Estimates from a network trained on simulations for possibly hypothetical materials.

1. TaBaO2P in Pmc21: ML-r2SCANh (remark: without LO-TO splitting) highest Γ-point phonon frequency 771 cm^-1
2. Y-Au-Ga compound Y2AuGa3 in P3m1: ML-r2SCAN E_form -0.8 eV/atom
3. a-Tb2O3 on 1L MoS2: ML-r2SCAN with hybrid band edges (remark: a learned potential made the glass; this method failed a lab check; 4f levels left out) conduction-edge offset (insulator relative to the semiconductor) 3.3 eV
4. Al2Cu2Se3S in C2, point defect Sb(Se): ML-DD-RSH-CAM (remark: further charges may be stable) (0/−) defect level above the top of the valence band 1.6 eV